Throughout this document, values are a machine-learned model's estimates of what the named functional would produce, not calculations or measurements. Some random noise has been added.

Surrogate r2SCAN meta-GGA predicts the best-site segregation energy for In at a site normally held by Si at the ErBi/Si(110) interface (remark: an idealized interface) to be about -1.9 eV.
With surrogate r2SCAN+rVV10, the relaxed film-substrate work of separation for TiN(001)/ε-TaN-type TaN(10-11) with B at 6.0 atoms per nm² between film and substrate (remark: this method has passed no lab check, and failed one on pairs that react) is 2.8 J m-2.
Based on surrogate r2SCAN meta-GGA, the dopant segregation energy for an interface between a-SrO and SiGe(001) containing a substitutional Sb atom (remark: an idealized interface; a learned potential made the glass) is estimated at -0.5 eV.
In this work, the complex binding energy (neutral pair from neutral constituents, energy released on pairing) for the Pd_Ge-Cr_i associate in zinc blende SiGe (atomically ordered alloy) at the surrogate HSE06 hybrid DFT level is about 1.7 eV.
The surrogate HSE06 hybrid DFT result for the E_bind for neutral defects (energy cost of separating the pair) of O on Si's site next to interstitial Fe in diamond cubic Si (Fd-3m) is 1.73 eV.
Question: For an overlayer of TiN(001) on RuSi(110) with a sheet density of 8.4e14 C atoms per cm² at the buried interface (remark: not checked against measurements), what is the relaxed work of separation (impurity left on the energetically preferred surface) in surrogate r2SCAN meta-GGA? Answer: 1.7 J m-2.
For the overall binding energy for a vacant site bordered by three Te and one In in substitutional positions in Si-I (remark: all defects neutral), the surrogate HSE06 hybrid DFT value is 9.43 eV.
For a complex of the fluorine interstitial and copper on the germanium site in zinc-blende SiGe (chemically ordered alloy), we find the surrogate HSE06 hybrid DFT binding energy (positive if they attract) (between neutral defects) to be 1.3 eV.
